{"formula": "RaCo(SO4)2", "sg": "P-1", "xc": "ML-r²SCAN+U", "highest longitudinal-optic mode frequency at the Brillouin zone centre [cm-1]": 1255}
{"formula": "BaCaNi2Sn4O12", "sg": "C2/c", "xc": "ML-r²SCAN+U", "highest longitudinal-optic mode frequency at the Brillouin zone centre [cm-1]": 697}
{"formula": "CsSbO2", "sg": "P1", "xc": "ML-r²SCAN+rVV10", "highest longitudinal-optic mode frequency at the Brillouin zone centre [cm-1]": 709}
{"formula": "Co7O2(PO6)(PO4)", "sg": "Imma", "xc": "ML-r²SCAN+U", "highest longitudinal-optic mode frequency at the Brillouin zone centre [cm-1]": 1061}
{"formula": "CaZnPt3O8", "sg": "R-3m", "xc": "ML-r²SCAN+U", "highest longitudinal-optic mode frequency at the Brillouin zone centre [cm-1]": 634}
{"formula": "NiSn3O8", "sg": "R-3m", "xc": "ML-r²SCAN+U+rVV10", "highest longitudinal-optic mode frequency at the Brillouin zone centre [cm-1]": 686}
{"formula": "AlBF6", "sg": "Fm-3m", "xc": "ML-r2SCAN", "highest longitudinal-optic mode frequency at the Brillouin zone centre [cm-1]": 1158}
{"formula": "KHIF7", "sg": "P-1", "xc": "ML-r2SCAN", "highest longitudinal-optic mode frequency at the Brillouin zone centre [cm-1]": 2782}
{"formula": "Ba3TbRhO6", "sg": "R-3c", "xc": "ML-r2SCAN", "highest longitudinal-optic mode frequency at the Brillouin zone centre [cm-1]": 558}
{"formula": "Ag2ZnSiTe4", "sg": "I-42m", "xc": "ML-r²SCAN+rVV10", "highest longitudinal-optic mode frequency at the Brillouin zone centre [cm-1]": 352}
{"formula": "MgAlVO4", "sg": "P4122", "xc": "ML-r²SCAN+U", "highest longitudinal-optic mode frequency at the Brillouin zone centre [cm-1]": 781}
{"formula": "Ba5Sn2P6", "sg": "Pbam", "xc": "ML-r²SCAN+rVV10", "highest longitudinal-optic mode frequency at the Brillouin zone centre [cm-1]": 329}
{"formula": "BaAg2GeS4", "sg": "I222", "xc": "ML-r2SCAN", "highest longitudinal-optic mode frequency at the Brillouin zone centre [cm-1]": 402}
{"formula": "Ba3Zn2O5", "sg": "I-4m2", "xc": "ML-r2SCAN", "highest longitudinal-optic mode frequency at the Brillouin zone centre [cm-1]": 573}
{"formula": "RbErS2", "sg": "R-3m", "xc": "ML-r²SCAN+rVV10", "highest longitudinal-optic mode frequency at the Brillouin zone centre [cm-1]": 300}
{"formula": "SrGe3Se4", "sg": "Pm", "xc": "ML-r2SCAN", "highest longitudinal-optic mode frequency at the Brillouin zone centre [cm-1]": 244}
{"formula": "Cs2Ca2ZnTe6O18", "sg": "P42/m", "xc": "ML-r2SCAN", "highest longitudinal-optic mode frequency at the Brillouin zone centre [cm-1]": 783}
{"formula": "K2AgAs", "sg": "Cmcm", "xc": "ML-r²SCAN+rVV10", "highest longitudinal-optic mode frequency at the Brillouin zone centre [cm-1]": 235}
{"formula": "RbYCl4", "sg": "P2/c", "xc": "ML-r²SCAN+rVV10", "highest longitudinal-optic mode frequency at the Brillouin zone centre [cm-1]": 323}
{"formula": "SrCo(SO4)2", "sg": "Pmmm", "xc": "ML-r²SCAN+U", "highest longitudinal-optic mode frequency at the Brillouin zone centre [cm-1]": 1283}
{"formula": "Ba3Al2P4", "sg": "C2/c", "xc": "ML-r²SCAN+rVV10", "highest longitudinal-optic mode frequency at the Brillouin zone centre [cm-1]": 426}
{"formula": "BaHfNb2O8", "sg": "I-4m2", "xc": "ML-r2SCAN", "highest longitudinal-optic mode frequency at the Brillouin zone centre [cm-1]": 916}
{"formula": "CsErI4", "sg": "P2/c", "xc": "ML-r²SCAN+rVV10", "highest longitudinal-optic mode frequency at the Brillouin zone centre [cm-1]": 168}
{"formula": "Ba5Sc4O10F2", "sg": "C2/c", "xc": "ML-r2SCAN", "highest longitudinal-optic mode frequency at the Brillouin zone centre [cm-1]": 736}